Estimates, from a fitted model

# ML-estimated Debye temperature [K]; ML-estimated formation enthalpy [eV atom⁻¹]; ML-estimated Young's modulus [gigapascals]; ML-estimated bulk modulus [GPa]
Cd0.04Mg0.96CO3: 672, -2.27, 160, 110
CuRh: 359, 0.03, 190, 190
Sr3Os4Sn4: 224, -0.23, 110, 90
Ca3V8Zn3Cu3O29: 418, -2.31, 100, 80
Rb6ZnSe4: 152, -1.27, 21, 19
YAgGe: 336, -0.70, 140, 90
ScPRu: 440, -1.27, 260, 180
Pt6Si: 228, -0.26, 180, 270